These calculated values have been blurred a little, so none is exact

{"formula": "ordered Hf0.5Zr0.5O2", "sg": "Pc", "case": "O-site N complexed with Hf-site Y (N_O–Y_Hf), ordered alloy", "xc": "approximate HSE06", "remark": "the host may rearrange around N_O–Y_Hf(+6); N_O–Y_Hf(+6) may not be converged; the host may rearrange around N_O–Y_Hf(+4); N_O–Y_Hf(+4) may not be converged", "(+4/+6) defect level below the bottom of the conduction band [eV]": 4.95}
{"formula": "w-AlN", "case": "Al-site Ca complexed with Al-site Ge (Ca_Al–Ge_Al)", "xc": "approximate HSE06", "donor ionization energy (0/+1) [eV]": 4.74}
{"formula": "hexagonal BN", "case": "B-on-N antisite complexed with B-site Si (B_N–Si_B)", "xc": "approximate HSE06", "donor ionization energy (0/+1) [eV]": 3.82}
{"formula": "zinc-blende GaP", "case": "Ga-site Mg complexed with a missing P atom (Mg_Ga–V_P)", "xc": "approximate HSE06", "(0/+2) defect level below the bottom of the conduction band [eV]": 2.14}
{"formula": "monoclinic HfO2", "sg": "P21/c", "case": "Ti on Hf's site next to a vacancy of O", "xc": "approximate HSE06", "(-2/-1) defect level below the bottom of the conduction band [eV]": 0.82}
{"formula": "hexagonal La2O3", "sg": "P-3m1", "case": "Sr on La's site next to Sr on La's site", "xc": "approximate HSE06", "remark": "the host may rearrange around Sr_La–Sr_La(0)", "(-2/0) defect level below the bottom of the conduction band [eV]": 3.69}
{"formula": "cubic Y2O3", "sg": "Ia-3", "case": "F on O's site next to Si on Y's site", "xc": "approximate HSE06", "(-1/0) defect level below the bottom of the conduction band [eV]": 0.7}
{"formula": "bixbyite Sc2O3", "case": "O-site N complexed with H in an interstitial position (N_O–H_i)", "xc": "approximate HSE06", "(0/+3) defect level below the bottom of the conduction band [eV]": 3.8}